Compound & Space group & System & Functional & Remark & Result \\
\hline
amorphous S$_{84}$P$_{12}$Si$_{4}$ & - & - & ML-r²SCAN+D3 & a learned potential made the glass & form. energy -0.15 eV/atom \\
F-43m AlSb(110) on P-4m2 InGaAs2(100) [zincblende (110)] & - & - & ML-r²SCAN+rVV10 with HSE06 band edges & - & VBO (AlSb relative to InGaAs$_{2}$) -0.05 eV \\
TlCdTe$_{2}$ & P2$_{1}$2$_{1}$2$_{1}$ & (001)-oriented surface & ML-r²SCAN+rVV10 & - & E$_{surf}$ 0.31 J/m² \\
Co$_{4}$InO$_{8}$ & Cm & - & ML-r²SCAN+U & - & ΔH$_{f}$ -1.18 eV/atom \\
Ta & Im$\bar{3}$m & dilute limit of V doping & ML-r²SCAN & - & solution energy relative to the elemental solute 0.31 eV \\
LiBaBO3 & P213 & Cl on O's site, in the growth that favours it most & ML-r²SCAN with HSE06 band edges & further charges may be stable & defect formation energy with E$_{F}$ halfway between the VBM and CBM 2.15 eV \\
Pd3PrSb2 & C2/m & - & ML-r²SCAN & - & plasma energy 2.70 eV \\
MgNiY$_{4}$ & I4/mcm & - & ML-r²SCAN & - & shear modulus μ 16.4 GPa \\
Nb$_{8}$NiRh$_{7}$ & Pm$\bar{3}$m & - & ML-r²SCAN & - & ΔH$_{f}$ -0.35 eV/atom \\
MgP$_{2}$O$_{6}$ & C2/c & - & ML-HSE06 & - & estimated VBM–CBM gap 7.88 eV \\
NaTaO$_{3}$/NaSbO$_{3}$ heterojunction, coherently strained to (001)-oriented SrGeO$_{3}$ & - & - & an ML model of a dielectric-dependent hybrid + SOC & this method failed a lab check & CBO (NaSbO$_{3}$ relative to NaTaO$_{3}$) -1.16 eV \\
YFe$_{4}$Pt$_{4}$ & C2/m & (001)-oriented surface & ML-r²SCAN & - & E$_{surf}$ 1.69 J/m² \\